Al4Ga4Cu4Ce (I4/mmm, No. 139) by ML-DFT-r2SCAN → plasma frequency 4.01 eV
Cr2Na2O7 (P-3, No. 147) by ML-r²SCAN+rVV10 (remark: without LO-TO splitting) → maximum zone-center phonon frequency (no LO-TO splitting) 1029 1/cm
Cu17Y2 (R-3m, No. 166) by ML-DFT-r2SCAN → predicted energy band gap 0.00 eV
NaIrS2 (R-3m), (0001) surface by ML-r²SCAN+rVV10 → ionization energy 1.85 eV
MgIrHf4 (P4/mmm, No. 123) by ML-DFT-r2SCAN → plasma frequency 3.47 eV
amorphous 77Ga2O3-23SiO2 (mol%) by ML-r²SCAN+rVV10 (remark: a learned potential made the glass) → Young's modulus (Y) 106 GPa
YTmSi3Au (Pmmm, No. 47) by ML-DFT-r2SCAN → formation energy -0.76 eV atom⁻¹
ThBe3ZnSi2O10 (P21/c) by ML-DFT-r2SCAN → electronic dielectric permittivity ε_el (r2SCAN meta-GGA) 3.34
Sc8Mn3MgO16 (P-4m2, No. 115) by ML-DFT-HSE06 → formation energy -3.28 eV atom⁻¹
Li2SiN2 (Ibam, No. 72), V_N (q = 0), at the N-rich extreme by ML-DFT-r2SCAN → E_form 5.07 eV
KO(110)/InSb(110) heterointerface by ML-r²SCAN+rVV10 with HSE06 band edges → valence band step from InSb to KO -1.52 eV
Pt(001) in contact with molybdenum disilicide-type WSi2(101) by ML-r²SCAN+rVV10 (remark: this method failed a lab check) → work of interfacial separation per unit area 4.80 J m-2
Sc2ZnRa2O6 (I4/mmm, No. 139), V_O (q = 0), at the O-rich extreme by ML-DFT-r2SCAN → E_form 5.20 eV
Au6AgPt (P4/mmm, No. 123) by ML-DFT-r2SCAN → formation energy -0.01 eV atom⁻¹
IrGd2O5 (P21, No. 4) by ML-DFT-r2SCAN → electron effective mass 6.7 mₑ
ordered GeTe0.25Se0.75 (R3m, No. 160), Ga_Ge, at the chemical potential limit most favorable to the defect by ML-r²SCAN+rVV10 with HSE06 band edges (remark: further charges may be stable) → formation energy with the Fermi level at midgap 0.53 eV